# Surrogate-model predictions for known or invented materials (not calculations)

[ML-r2SCAN+rVV10] monolayer SnSe on TiN(110): work of separation without relaxation = 3.06 J m-2
[ML-r2SCAN+rVV10] Os(0001)/1L GaSe: work of separation without relaxation = 0.98 J m-2
[ML-r2SCAN+rVV10] monolayer PtS2 on Pd(110): work of separation without relaxation = 1.86 J m-2
[ML-r2SCAN+rVV10] TiC(100)/1L HfS2: work of separation without relaxation = 0.53 J m-2
[ML-r2SCAN+rVV10] Ta2Se/1L h-BN: work of separation without relaxation = 0.30 J m-2
[ML-r2SCAN+rVV10] Ir(100)/1L arsenene: work of separation without relaxation = 2.55 J m-2
[ML-r2SCAN+rVV10] Bi(01-12)/1L Sb2Te3: work of separation without relaxation = 0.36 J m-2
[ML-r2SCAN+rVV10] monolayer GeSe on PdBi2: work of separation without relaxation = 0.45 J m-2
[ML-r2SCAN+rVV10] monolayer GeS on WSi2(110): work of separation without relaxation = 1.59 J m-2
[ML-r2SCAN+rVV10] VS2/1L SnSe: work of separation without relaxation = 0.42 J m-2
[ML-r2SCAN+rVV10] Au(111)/1L SnSe2: work of separation without relaxation = 0.79 J m-2
[ML-r2SCAN+rVV10] Au(110)/1L arsenene: work of separation without relaxation = 1.00 J m-2
[ML-r2SCAN+rVV10] W(100)/1L WSi2N4: work of separation without relaxation = 1.07 J m-2
[ML-r2SCAN+rVV10] Pt3Sn(111)/1L PbI2: work of separation without relaxation = 0.34 J m-2
[ML-r2SCAN+rVV10] monolayer GaS on ZrSiTe: work of separation without relaxation = 0.24 J m-2
[ML-r2SCAN+rVV10] monolayer SnS2 on TaSe2: work of separation without relaxation = 0.24 J m-2
[ML-r2SCAN+rVV10] Hf(10-10)/1L PtS2: work of separation without relaxation = 6.37 J m-2
[ML-r2SCAN+rVV10] ZrTe2/1L BiOBr: work of separation without relaxation = 0.21 J m-2
[ML-r2SCAN+rVV10] monolayer MoTe2 on Hf(10-10): work of separation without relaxation = 1.74 J m-2
[ML-r2SCAN+rVV10] AuIn2(111)/1L BiOCl: work of separation without relaxation = 0.27 J m-2
[ML-r2SCAN+rVV10] monolayer PbI2 on PtTe2: work of separation without relaxation = 0.19 J m-2
[ML-r2SCAN+rVV10] Re(0001)/1L SnS: work of separation without relaxation = 2.66 J m-2
[ML-r2SCAN+rVV10] Pt3Sn(111)/1L α-In2Se3 (octahedral In down): work of separation without relaxation = 1.09 J m-2
[ML-r2SCAN+rVV10] PdBi2/1L BiOBr: work of separation without relaxation = 0.28 J m-2
[ML-r2SCAN+rVV10] Ta(100)/1L SnO: work of separation without relaxation = 2.40 J m-2
[ML-r2SCAN+rVV10] Bi(01-12)/1L h-BN: work of separation without relaxation = 0.27 J m-2
[ML-r2SCAN+rVV10] Ag(110)/1L SnSe2: work of separation without relaxation = 1.09 J m-2
[ML-r2SCAN+rVV10] Ir(110)/1L SnSe: work of separation without relaxation = 3.77 J m-2
[ML-r2SCAN+rVV10] monolayer PtTe2 on Pt3Sn(111): work of separation without relaxation = 1.41 J m-2
[ML-r2SCAN+rVV10] VN(100)/1L WS2: work of separation without relaxation = 0.57 J m-2
[ML-r2SCAN+rVV10] Pt(100)/1L PbI2: work of separation without relaxation = 1.54 J m-2
[ML-r2SCAN+rVV10] monolayer arsenene on Pb(100): work of separation without relaxation = 0.35 J m-2